# Properties predicted by machine learning for possibly hypothetical materials

We ran ML-r2SCAN+rVV10 on face-centered cubic Au (111) deposited on rhombohedral RbLuSe2 (10-14) (remark: this method failed a lab check) and found that its work of separation is 0.85 J/m².
When the (001) surface of MgCoP in Pnma, no. 62 is calculated with ML-r2SCAN+rVV10, the work function is 3.33 eV.
When hexagonal PtSb (10-10) deposited on tetragonal Ta2Se (001) is calculated with ML-r2SCAN+rVV10 (remark: this method failed a lab check), the work of separation is 0.50 J/m².
We ran ML-r2SCAN meta-GGA on Ni3Ge in Pm-3m, no. 221 and found that its mean linear thermal expansion at 300 K is 12.2 ppm/K.
When the In0.125Al0.8125Ga0.0625N/Al0.0625Ga0.9375N heterojunction, strained to GaN (0001) is calculated with ML-HSE06 with spin–orbit coupling (remark: this method failed a lab check), the electron barrier from the first layer into the second is -0.50 eV.
We ran ML-r2SCAN+rVV10 on Cs2NaPu2Br12 in C2, no. 5 and found that its predicted band gap is 0.37 eV.
When LiAgRuBr6 in F-43m is calculated with ML-r2SCAN meta-GGA, the predicted band gap is 0.21 eV.
We ran ML-r2SCAN meta-GGA on NaYSi2O6 in C2/c, no. 15 and found that its mean lattice thermal conductivity with one isotope of each element at 300 K by the Boltzmann equation in r2SCAN is 3.15 W/(m K).
We ran ML-r2SCAN+rVV10 on Na (110)/Pd2Si (11−21) (remark: this method failed a lab check) and found that its work of separation is 1.53 J/m².
We ran ML-r2SCAN+U on EuAlVO5 in P-1, no. 2 and found that its shear modulus is 53 GPa.
We ran ML-r2SCAN with hybrid band edges on La0.6Si0.4O1.7 on top of GaAs (remark: a learned potential made the glass; this method failed a lab check) and found that its electron barrier is 2.64 eV.
When the (510) surface of ZnBe4Te5 in Cmc2_1, no. 36 is calculated with ML-r2SCAN meta-GGA, the surface energy is 0.35 J/m².